## monoclinic Li4MgTa3Fe4 (No. 14)
ML-r²SCAN results
plasma frequency: 2.2 eV

## Zr2B2N (R-3m)
ML-r²SCAN results
plasma frequency: 5.5 eV

## orthorhombic ZrN (No. 63)
ML-r²SCAN results
plasma frequency: 5.3 eV

## tetragonal Ba4Zn5Al (No. 107)
ML-r²SCAN results
plasma frequency: 2.8 eV